Learned estimates of DFT results for possibly hypothetical materials (not calculations):

Task: estimate the ML-r2SCAN result for hexagonal Na2Ge3Te6 (P63/mcm).
Answer: predicted E_gap 0.4 eV

Task: estimate the ML-r2SCAN+rVV10 with HSE06 band edges result for ML α-In2Se3 (octahedral In down) supported on Zn(0001) (remark: this method failed a lab check).
Answer: electron injection barrier -0.5 eV